Estimates, from a fitted model

Columns: ML-estimated rigidity modulus [gigapascals]; ML-estimated characteristic Debye temperature [K]; ML-estimated average atomic volume [Å³]
Sc11Se16 is 34.0, 300, 23.8
GaMn2B2 is 94, 560, 9.61
Zn0.7Cd0.3TiNi2Sb2 is 49.2, 310, 17.65
Au0.2Co0.8 is 68, 340, 12.32
Ni3GaTa is 71, 300, 12.72
Nb0.91Hf0.09As is 93, 430, 17.48
ZnZrNi2Sb2 is 49.3, 310, 18.34
MgTb0.04In1.96Se4 is 15.7, 200, 27.1
Si3SnTe4 is 15.5, 190, 28.5
SnGeO4 is 113, 610, 10.64
VNbW is 67, 320, 15.99
Ti3SrP4O14 is 44.9, 500, 12.78
AlNb3C2 is 134, 590, 13.29
HfC0.776Si0.194 is 147, 470, 13.63
TiHfTe is 45.0, 250, 21.3
Sm2Hf2O7 is 94, 460, 13.51
Ti0.8Ta0.2 is 30.5, 230, 17.58
Ag2As2H2O7 is 15.3, 250, 12.35
GeI2Br2 is 5.3, 110, 38.8
SrH4SO6 is 15.2, 340, 10.72
KBaSb0.97O0.03 is 13.1, 170, 39.9
Ti3Ca9K4 is 6.1, 180, 43.9
Ho0.6Sm0.4 is 21.6, 170, 31.8
Sr7Tl3O2 is 22.5, 200, 28.9
P0.92Sb0.08 is 23.4, 310, 20.6
O0.9Se0.1 is 6.5, 200, 15.74
Ti3Al1.1Ga0.09C1.71 is 119, 710, 13.25
Rh0.25Co0.75AsO4 is 40.3, 400, 12.18
Au0.9Ge0.1 is 20.1, 140, 16.97
BaCsF3 is 16.1, 220, 23.5
Sr2TmNbO6 is 78, 450, 13.82
Yb4Si4SnGa2H2O18 is 62, 470, 11.54